Approximate values from a learned model for known or invented materials:

[ML-r²SCAN] Zn3InCa3 (space group C2/m): plasma frequency = 3.48 eV
[ML-r2SCAN with HSE06 band edges] NbRh3 on Si(001), with segregated Te (remark: this method failed a lab check): barrier height ΦBn = 0.48 eV
[ML-r2SCAN+rVV10] a-(MgO)0.642(SnO2)0.321(In2O3)0.036 (remark: a learned potential made the glass): E = 130 GPa
[ML-r²SCAN] Bi2LuO4Cl (space group P4/mmm), at 300 K: isotopically pure lattice thermal conductivity = 6.5 W/(m·K)